| Compound | Functional | Remark | Result |
|---|---|---|---|
| 2L-MnI<sub>2</sub> | ML-r²SCAN+rVV10 | this method failed a lab check | separation work 0.20 J m⁻² |
| P63/mmc Hf(0001) on P-3m1 SrZn2As2(0001) | ML-r²SCAN+rVV10 | this method failed a lab check | interface separation energy 2.4 J m⁻² |